| Formula | Symmetry | System | Functional | Remark | Result |
|---|---|---|---|---|---|
| ZnP2 | P21/c | Si_P defect | ML-r²SCAN with HSE06 band edges | further charges may be stable | acceptor ionization energy (1−/0) 0.82 eV |
| melt-quenched amorphous Ge10As36Te11Se43 (at.%) | - | - | ML-r²SCAN+D3 | a learned potential made the glass | per-atom formation energy -0.02 eV/atom |
| K3AtIBr | P-3m1 | (10-13) surface plane | ML-r²SCAN+rVV10 | - | specific surface energy 0.22 J m⁻² |
| P42/mnm TiO2(100) on Fm-3m HoN(100), fit 2 | - | - | ML-r²SCAN+rVV10 | this method failed a lab check | interfacial work of separation 0.69 J m⁻² |
| GdHBr2 | P63/mmc | - | ML-HSE06 | - | predicted electronic band gap 4.70 eV |
| KNbO3–PbSnO3 heterointerface on a (001) SrTiO3 substrate | - | - | an ML model of a dielectric-dependent hybrid + SOC | this method failed a lab check | electron barrier from KNbO3 into PbSnO3 0.79 eV |
| ordered Sn0.125Ge0.875S | R3m | (11-20) surface plane | ML-r²SCAN+rVV10 | - | specific surface energy 0.46 J m⁻² |
| VCr3Al | Cm | Vac_V^0 defect, V-rich | ML-r²SCAN | - | formation energy 2.35 eV |